# Neural-network predictions for real and hypothetical materials (not simulated directly)

ML-r2SCAN+rVV10 with HSE06 band edges predicts that a fluorine atom occupying a tellurium lattice site in ordered ZnTe₀.₅Se₀.₅ (I-42d, no. 122) (in the growth regime where the defect forms most readily) (remark: further charges may be stable) has a formation energy with Fermi level in mid gap of 1.63 eV.
ML-r²SCAN gives Li12Be18Zn3C6N10 (P1) (at 300 K) an isotopically pure lattice thermal conductivity of 10.2 W/(m K).
ML-r²SCAN predicts that the (10-10) surface of Ag2 Au1 Mg2 Zn11 (P6/mmm, no. 191) has a surface energy of 0.88 J/m2.
ML-r2SCAN+rVV10 predicts that Fm-3m YSb(100) on Im-3m V(111) (remark: this method failed a lab check) has a work of separation of 2.40 J/m².
ML-r2SCAN with HSE06 band edges gives a gallium interstitial in ordered In₀.₁₂₅Ga₀.₈₇₅As (Cm, no. 8) (remark: further charges may be stable) a transition level above valence band (+1/0) of 1.16 eV.
ML-r2SCAN+rVV10 gives AgK6Sb7Te8Br24 (P-1) a predicted band gap of 1.19 eV.
ML-r2SCAN+rVV10 predicts that glassy (BaO)₀.₄₄(SnO₂)₀.₃₅(ZnO)₀.₂₁ (remark: a learned potential made the glass) has a formation energy of -2.23 eV/atom.
ML-r2SCAN+rVV10 predicts that the (100) surface of Bi1 Ho3 Sc1 (P2₁/m, no. 11) has a surface energy of 1.13 J/m2.